Surrogate-model predictions

cubic ThRh3(111) deposited on trigonal CaMg2As2(0001) / estimated r2SCAN+rVV10 (remark: this method failed a lab check: work of separation) / work of separation 1.76 J/m²
Pm-3m YB6(110) on Fm-3m Rb2Te(110) / estimated r2SCAN+rVV10 (remark: this method failed a lab check: work of separation) / work of separation 1.08 J/m²
W(111) (Im-3m) deposited on tetragonal La2BiO2(101) / estimated r2SCAN+rVV10 / work of separation 2.52 J/m²
Ni(001) on a B-ended aluminium diboride-structured NbB2(0001) substrate / estimated r2SCAN+rVV10 (remark: this method has passed no lab check, and failed one on pairs that react) / work of separation 4.96 J/m²
hexagonal V2AlC(0001) deposited on cubic GaSb(110) / estimated r2SCAN+rVV10 (remark: this method failed a lab check: work of separation) / work of separation 2.78 J/m²
hexagonal WSe2(0001) deposited on rhombohedral Ca2PI(0001) / estimated r2SCAN+rVV10 / work of separation 0.17 J/m²
tetragonal InGaSb2(100) [zincblende (110)] deposited on trigonal MgCl2(0001) / estimated r2SCAN+rVV10 / work of separation 0.16 J/m²
tetragonal HfGeO4(001) deposited on tetragonal SnO2(100) / estimated r2SCAN+rVV10 / work of separation 0.68 J/m²
cubic MgCu2(110) deposited on cubic Mo3Ga(110) / estimated r2SCAN+rVV10 / work of separation 4.77 J/m²
hexagonal Ru(10-10) deposited on tetragonal Pa(110) / estimated r2SCAN+rVV10 / work of separation 5.94 J/m²
cubic V3Sb(111) deposited on cubic Co2MnSi(111) / estimated r2SCAN+rVV10 / work of separation 5.35 J/m²
tetragonal MgSiAs2(100) deposited on orthorhombic KCuO2(110) / estimated r2SCAN+rVV10 / work of separation 1.75 J/m²